Estimated by a model fitted to DFT

HfZrO4 (Pc), Mg on Hf's site next to W on Zr's site, an ordered alloy | estimated hybrid DFT (HSE06) | association energy for (Mg_Hf-W_Zr)³⁺ from Mg_Hf⁺ + W_Zr²⁺ (energy released on pairing) 0.12 eV
β-SiC, S–O complex (S_Si–O_C) | ML-predicted hybrid DFT (HSE06) | association energy for Fermi energy at the conduction band edge (energy released on pairing) 2.5 eV
alpha-quartz SiO2 (P3221), interstitial Be next to interstitial O | ML-hybrid DFT (HSE06) | association energy for (Be_i-O_i)⁺ from Be_i²⁺ + O_i⁻ (energy released on pairing) 3.61 eV
w-AlN, Ta–B complex (Ta_Al–B_Al) | ML-hybrid DFT (HSE06) | association energy for (B_Al-Ta_Al)⁺ from B_Al⁰ + Ta_Al⁺ (energy released on pairing) 0.36 eV
monoclinic ZrO2, O–Mg complex (O_i–Mg_Zr) | ML-predicted hybrid DFT (HSE06) | association energy for neutral pair from neutral constituents (energy released on pairing) 1.25 eV
ZB InP, Al–Al complex (Al_In–Al_In) | ML-hybrid DFT (HSE06) | association energy for neutral pair from neutral constituents (energy released on pairing) -0.1 eV
diamond cubic Si, Si–K complex (Si_i–K_i) | ML-estimated hybrid DFT (HSE06) | association energy for neutral pair from neutral constituents (energy released on pairing) 1.1 eV
wurtzite ZnO (P63mc), F on O's site next to Si on Zn's site | ML-estimated hybrid DFT (HSE06) | association energy for neutral pair from neutral constituents (energy released on pairing) -1.35 eV
hexagonal La2O3 (P-3m1), Ag on La's site next to N on O's site | ML-predicted hybrid DFT (HSE06) | association energy for (Ag_La-N_O)²⁺ from Ag_La²⁻ + N_O⁴⁺ (energy released on pairing) 2.46 eV
rutile GeO2, vacancy–La complex (V_Ge–La_Ge) | surrogate hybrid DFT (HSE06) | association energy for (La_Ge-V_Ge)⁺ from La_Ge⁺ + V_Ge⁰ (energy released on pairing) 3.06 eV
Si2N2O (Cmc21), Li–Ta complex (Li_i–Ta_Si) | ML-hybrid DFT (HSE06) | association energy for (Ta_Si-Li_i)⁺ from Ta_Si⁰ + Li_i⁺ (energy released on pairing) 0.5 eV
zinc blende GaAs, Y–N complex (Y_Ga–N_As) | ML-hybrid DFT (HSE06) | association energy for neutral pair from neutral constituents (energy released on pairing) 0.69 eV
zircon (ZrSiO4), Cu–P complex (Cu_i–P_O) | estimated hybrid DFT (HSE06) | association energy for (P_O-Cu_i)⁰ from P_O⁻ + Cu_i⁺ (energy released on pairing) 1.3 eV
MgO (Fm-3m), vacancy of Mg next to interstitial K | surrogate hybrid DFT (HSE06) | association energy for (V_Mg-K_i)⁺ from V_Mg⁰ + K_i⁺ (energy released on pairing) 1.49 eV
C (Fd-3m), interstitial C next to interstitial Cl | ML-predicted hybrid DFT (HSE06) | association energy for neutral pair from neutral constituents (energy released on pairing) 4.43 eV
rutile (TiO2), Cl–Si complex (Cl_i–Si_Ti) | surrogate hybrid DFT (HSE06) | association energy for Fermi level at the host's own trapped hole's level (energy released on pairing) 0.36 eV
molybdenite (MoS2) (P63/mmc), Zn–Mg complex (Zn_Mo–Mg_Mo) | estimated hybrid DFT (HSE06) | association energy for (Mg_Mo-Zn_Mo)⁻ from Mg_Mo⁻ + Zn_Mo⁰ (energy released on pairing) 1.14 eV
monoclinic Ga2O3, Sc–Mg complex (Sc_Ga–Mg_Ga) | ML-predicted hybrid DFT (HSE06) | association energy for (Mg_Ga-Sc_Ga)⁰ from Mg_Ga⁰ + Sc_Ga⁰ (energy released on pairing) 0.06 eV
wurtzite GaN (P63mc), Li–Sr complex (Li_i–Sr_Ga) | ML-hybrid DFT (HSE06) | association energy for Fermi energy at mid-gap (energy released on pairing) 0.66 eV
HfO2 (Pca21), F–As complex (F_i–As_Hf) | surrogate hybrid DFT (HSE06) | association energy for (As_Hf-F_i)²⁻ from As_Hf⁻ + F_i⁻ (energy released on pairing) 0.33 eV
zinc blende ZnS, S–Nb complex (S_Zn–Nb_Zn) | ML-hybrid DFT (HSE06) | association energy for (Nb_Zn-S_Zn)⁻ from Nb_Zn⁺ + S_Zn²⁻ (energy released on pairing) 1.32 eV
cubic Y2O3, vanadium at an interstitial site neighboring F at an interstitial site | ML-predicted hybrid DFT (HSE06) | association energy for (F_i-vanadium_i)²⁻ from F_i⁻ + vanadium_i⁻ (energy released on pairing) 0.02 eV
2H-WSe2, Sb–Nb complex (Sb_W–Nb_W) | ML-hybrid DFT (HSE06) | association energy for Fermi energy at the conduction band edge (energy released on pairing) -0.51 eV
bixbyite In2O3 (Ia-3), H–Ni complex (H_i–Ni_In) | estimated hybrid DFT (HSE06) | association energy for Fermi energy at the conduction band edge (energy released on pairing) 0.97 eV
hafnon (HfSiO4), Ti–Mn complex (Ti_Si–Mn_Hf) | ML-estimated hybrid DFT (HSE06) | association energy for Fermi energy at mid-gap (energy released on pairing) 0.44 eV
θ-Al2O3 (C2/m), C–C complex (C_i–C_Al) | ML-predicted hybrid DFT (HSE06) | association energy for neutral pair from neutral constituents (energy released on pairing) 3.83 eV
InGaZnO4 (P2/m), Br–Al complex (Br_O–Al_Ga), ordered arrangement of the alloy atoms | estimated hybrid DFT (HSE06) | association energy for (Al_Ga-Br_O)²⁺ from Al_Ga⁰ + Br_O²⁺ (energy released on pairing) 0.04 eV
cubic BAs, Cr–Ti complex (Cr_i–Ti_B) | surrogate hybrid DFT (HSE06) | association energy for Fermi energy at the conduction band edge (energy released on pairing) 0.67 eV
zinc-blende SiGe (F-43m), Ag on Si's site next to As on Si's site, an ordered alloy | ML-predicted hybrid DFT (HSE06) | association energy for (Ag_Si-As_Si)⁺ from Ag_Si⁰ + As_Si⁺ (energy released on pairing) 0.11 eV
h-BN, vacancy–Cd complex (V_B–Cd_B) | ML-estimated hybrid DFT (HSE06) | association energy for neutral pair from neutral constituents (energy released on pairing) 3.85 eV
GaSb-I, F–Cl complex (F_i–Cl_i) | ML-estimated hybrid DFT (HSE06) | association energy for Fermi energy at the conduction band edge (energy released on pairing) 0.1 eV
α-BeO, Mg–Ga complex (Mg_Be–Ga_Be) | ML-estimated hybrid DFT (HSE06) | association energy for (Ga_Be-Mg_Be)³⁻ from Ga_Be³⁻ + Mg_Be⁰ (energy released on pairing) 0.54 eV